Approximate values from a learned model (not simulated directly):

ML-r²SCAN gives V5W4Ca [P4/mmm] a C12 of 99 GPa. ML-r²SCAN predicts that Y8GeAs4Se3 [R-3m] has a C12 of 37 GPa. ML-r²SCAN gives Sn3Sc4Sr3N2 [Cmmm] a C12 of 32 GPa. ML-r²SCAN gives IrCo3Rh4 [R-3m] a C12 of 170 GPa. ML-r²SCAN predicts that SmKRb2F6 [P2_1/c] has a C12 of 27 GPa. ML-r²SCAN gives Pt4Ni3Ga16Nb3 [I4mm] a C12 of 102 GPa. ML-r²SCAN predicts that Rh12RuO20 [I23] has a C12 of 156 GPa. ML-r2SCAN+U gives InFeZnO4 [Imma] a C12 of 108 GPa. ML-r2SCAN+rVV10 predicts that Sn6GaAl2Mn3Sb9 [P2_1/m] has a C12 of 31 GPa. ML-r2SCAN+U gives MnCdP2O7 [P-1] a C12 of 73 GPa. ML-r²SCAN predicts that Ba4MgAu3 [Pmm2] has a C12 of 20 GPa. ML-r²SCAN gives Sn8Cu4Ga5Mg4Hf5 [C2] a C12 of 57 GPa.